Values estimated by a neural network for known or invented materials:

| Compound | Symmetry | Theory | Remark | Highest zone-center phonon [cm-1] |
|---|---|---|---|---|
| Ga4 Gd2 O9 | No. 55 | ML-r2SCAN | without LO-TO splitting | 825 |
| Na2BiAcF8 | P21 | ML-r2SCAN | without LO-TO splitting | 444 |